Properties predicted by machine learning for possibly hypothetical materials (not simulated directly)

We ran ML-r²SCAN+rVV10 on K3RbLa4Se2S6 in R-3m and found that its mass density is 3.80 g cm⁻³. We ran ML-r²SCAN on tetragonal Y$_{5}$RhAg$_{4}$ in P4/mmm, tetragonal and found that its R at the reflectance dip is 31.2 %.